Approximate values: calculated results with some random noise added.

For the transition level below conduction band (+1/0) of Zn_Si in Si-I (remark: at or just beyond a band edge in HSE06), approximate HSE yields about 1.42 eV.
With exchange and correlation described by approximate PBE0, the transition level above valence band (0/-2) for interstitial F next to interstitial F in monoclinic ZrO2 (P21/c) (remark: the host may rearrange around F_i–F_i(0)) is 2.77 eV.
According to approximate HSE, the binding energy (positive if they attract) (between neutral defects) for the S_N–Ge_Ga complex in hexagonal GaN equals -0.78 eV.
Modelling Vac_O-mediated F_O diffusion in SnO (P4/nmm, tetragonal, q=+1) with approximate r²SCAN, one finds that the migration barrier (within the (0 0 1) plane) is about 1.24 eV.
Property: energy relative to the main interface site (in place of Si, in the second atomic layer of Si); system: Pb_Ge or Pb_Si at the interface between Si and the Si0.75Ge0.25(001) substrate (1.66 x 10^14 cm^-2) (remark: the alloy is an ordered stand-in); approximate HSE value: -0.04 eV.
If approximate HSE is used for the Zn_Ga–Ga_As complex in zinc-blende GaAs, the resulting binding energy (positive if they attract) (between neutral defects) is 1.2 eV.
In approximate HSE, the binding energy (positive if they attract) (between neutral defects) associated with N on O's site next to a vacancy of Al in rhombohedral LaAlO3 (R-3c) is 4.49 eV.
We report the approximate r2SCAN (VASP, relaxed) shift of the electron barrier for Sb for Si in the film (site 4, with 5 Ti and 3 Si as neighbours) at a contact of amorphous Ti0.50Si0.50 on Si, sample 14 as 0.04 eV.
For largely disordered PdZr on top of ZrO2, with 7 O/nm² at the interface (remark: a learned potential made the glass), approximate r²SCAN gives the unrelaxed work of separation as about 4.1 J/m².
Estimated hole barrier from the first layer into the second for the GaAs1−xPx (x = 0.6875)/GaAs interface grown on GaAs(001) (approximate HSE06 + spin-orbit coupling): about 0.03 eV.
For the InxAl1−xP (x = 0.75)/InxAl1−xP (x = 0.875) interface grown on InP(001), approximate HSE06 + spin-orbit coupling gives the electron barrier from the first layer into the second as about -0.12 eV.
For the electron barrier from the first layer into the second for the BaxSr1−xZrO3 (x = 0.5)/SrSnO3 interface grown on Ba0.5Sr0.5ZrO3(001) (remark: this method failed a lab check: barrier for electrons), the approximate dielectric-dependent hybrid + spin-orbit coupling value is -1.97 eV.
For the shift of the electron barrier for Sb for Ge in plane 2 (site 3, with 4 Si as neighbours) at a contact of amorphous Ti0.50(Si,Ge)0.50 on Si0.5Ge0.5, sample 15, the approximate r2SCAN (VASP, relaxed, spin orbit: False) value is about -0.55 eV.
For the binding energy (positive if they attract) (between neutral defects) of the S_N–F_N complex in wurtzite GaN, approximate HSE yields 1.4 eV.
